Source of all values: a machine-learned model estimating the named method's output, not calculations or measurements. Some random noise has been added.

Applied to substitutional B at the buried interface of TiGe2-covered Si(111) (remark: an idealized interface), estimated r2SCAN gives the interfacial dopant segregation energy as -1.12 eV.
If you need the segregation energy per dopant atom for Ge occupying one Si site at the interface that Si(001) forms with Sc (hcp) (remark: an idealized interface), estimated r2SCAN gives about -0.2 eV.
For one Ta atom in an interstitial position immediately neighbouring the Ni_Si substitutional defect in SiGe, ordered as zinc blende (the real alloy is random), the defect-pair binding energy (all species neutral, positive for attraction) expected from estimated HSE06 is 2.36 eV.
The entry for one Y atom in place of a host Si atom adjacent to the Ta interstitial in SiGe (F-43m) records the estimated HSE06 binding energy (neutral pair relative to its separate neutral parts, positive if bound) as 1.8 eV.
Entry for the nearest-neighbour configuration of an interstitial Ag atom and Nb on the Ge sublattice in SiGe, ordered as zinc blende (the real alloy is random): estimated HSE06 pair stabilization energy (energy saved by combining two neutral defects into a neutral complex) = 1.9 eV.
The short answer is that the estimated r2SCAN interface segregation energy (referenced to the dopant inside the semiconductor, negative if the best interface site attracts it) for the N_i defect at the plane of contact between Cd and SiGe(110) (remark: an idealized interface) is -1.5 eV.
The entry for the Au_i defect sitting between the CuZn film and the Si(111) surface (remark: an idealized interface) records the estimated r2SCAN best-site segregation energy as about -1.9 eV.
The estimated HSE06 result for the defect-pair binding energy (all species neutral, positive for attraction) of a pair of adjacent defects in zinc-blende AlAs comprising the Fe_i defect and a single Bi atom replacing Al is 0.45 eV.
